A fitted model's guesses for known or invented materials (not first-principles results).

a-Al–Hf–O–N (26.1 at.% Al, 16 at.% Hf, 31.3 at.% O and 26.6 at.% N) by ML-r²SCAN+rVV10 (remark: a learned potential made the glass) -> E_form -2.48 eV atom⁻¹
Ni₄CuZn₃ (space group P4/mmm, #123), (113) facet by ML-DFT-r2SCAN -> work function 4.66 eV
a-Si:H (92 at.% Si and 8 at.% H, density 2.149 g/cm³) by ML-r²SCAN+rVV10 (remark: a learned potential made the glass) -> E_form 0.27 eV atom⁻¹
Cu₆VNbS₈ (space group P-4m2, #115) by ML-DFT-HSE06 -> predicted band gap Eg 2.13 eV
TiSe₂ (space group Fd-3m, #227), (100) facet by ML-DFT-r2SCAN -> work function 5.61 eV
La₂AgP₂O (space group C2/m, #12) by ML-DFT-HSE06 -> predicted band gap Eg 0.36 eV
Cu2AlInO4 (space group I-4), Cu vacancy by ML-DD-RSH-CAM (remark: further charges may be stable) -> E(0/-1) - E_VBM 1.04 eV
ZnSnN₂ (space group Pna2₁, #33), Al replacing Sn (AlSn) by an ML model of the study of a defect (r²SCAN, against HSE06's band edges) (remark: further charges may be stable) -> E_form (mid-gap Fermi level, growth conditions favoring the defect) 1.30 eV